Output of a DFT surrogate.

We ran ML-r²SCAN with HSE06 band edges on the point defect Ge_Sb in TbPtSb (F-43m, No. 216) (remark: further charges may be stable; 4f levels left out) and found that its acceptor ionization energy (0/−1) is 0.00 eV.